# Learned estimates of DFT results for possibly hypothetical materials (not first-principles results)

When the L12 VRh3 (100)/trigonal BaMg2P2 (10-11) interface is calculated with ML-r²SCAN+rVV10 with HSE06 band edges (remark: this method failed a lab check), the electron injection barrier is 0.12 eV.
When the orthorhombic Pd3S (111)/cubic CaTe (100) interface is calculated with ML-r²SCAN+rVV10 with HSE06 band edges (remark: this method failed a lab check), the electron injection barrier is 1.17 eV.
We ran ML-r²SCAN+rVV10 with HSE06 band edges on the tetragonal NbP (001)/rhombohedral AlF3 (0001) interface (remark: this method failed a lab check) and found that its electron injection barrier is 3.25 eV.
We ran ML-r²SCAN+rVV10 with HSE06 band edges on I4/mmm Hf3Te2(001) on R-3c InF3(10-14), fit 2 (remark: this method failed a lab check) and found that its electron injection barrier is 0.61 eV.
We ran ML-r²SCAN+rVV10 with HSE06 band edges on the AlB2-type YSi2 (11-20)/tetragonal TmOI (001) interface (remark: this method failed a lab check; 4f levels left out) and found that its electron injection barrier is 0.78 eV.
We ran ML-r²SCAN+rVV10 with HSE06 band edges on Pm-3m PrCd(110) on P63mc ZnO(11-20) (remark: this method failed a lab check; 4f levels left out) and found that its electron injection barrier is -0.08 eV.
We ran ML-r²SCAN+rVV10 with HSE06 band edges on the fcc Au (100)/monoclinic Te2O5 (001) interface (remark: this method failed a lab check) and found that its electron injection barrier is 0.42 eV.
When the cubic YMg (100)/cubic InAs (110) interface is calculated with ML-r²SCAN+rVV10 with HSE06 band edges (remark: this method failed a lab check), the electron injection barrier is -0.32 eV.
We ran ML-r²SCAN+rVV10 with HSE06 band edges on the fluorite-type NiSi2 (111)/cubic NaCl (100) interface (remark: this method failed a lab check) and found that its electron injection barrier is 3.03 eV.
We ran ML-r²SCAN+rVV10 with HSE06 band edges on the cubic MgAu (110)/hexagonal InN (11-20) interface (remark: this method failed a lab check) and found that its electron injection barrier is -0.68 eV.
We ran ML-r²SCAN+rVV10 with HSE06 band edges on the cubic CoSi (110)/rock-salt KH (100) interface (remark: this method failed a lab check) and found that its electron injection barrier is 1.96 eV.
We ran ML-r²SCAN+rVV10 with HSE06 band edges on the TaN (10-11) [P-62m]/orthorhombic BiInO3 (010) interface, fit 3 (remark: this method failed a lab check) and found that its electron injection barrier is 1.39 eV.